| formula | symmetry | functional | abs(d_h) [pC/N] |
|---|---|---|---|
| Ra5Fe4S11 | Pmn21 | ML-r2SCAN+rVV10 and HSE06 | 0.72 |
| BeGaAsTe | P2221 | ML-r2SCAN+rVV10 and r2SCAN | 0.10 |
| BaRhSO6 | P312 | ML-r2SCAN and HSE06 | 0.01 |
| Be2In2S5 | R3m | ML-r2SCAN+rVV10 and r2SCAN | 7.58 |
| RaAu2SiSe3S | P1 | ML-r2SCAN+rVV10 and r2SCAN | 2.05 |
| ScBi(AsO4)2 | I-4m2 | ML-r2SCAN meta-GGA | 0.11 |
| Mg6Be7Te3S10 | Pmn21 | ML-r2SCAN meta-GGA | 0.42 |
| BaAl2SiS6 | P1 | ML-r2SCAN meta-GGA | 6.14 |
| ordered BeSiSb0.5P1.5 | C2 | ML-r2SCAN+rVV10 and r2SCAN | 0.31 |
| Sr3Zn3Ga2O11 | I-4m2 | ML-r2SCAN and HSE06 | 0.04 |
| BaP2O4 | P1 | ML-r2SCAN+U and HSE06 | 6.19 |
| Ca2BiVO6 | Cmc21 | ML-r2SCAN meta-GGA | 1.76 |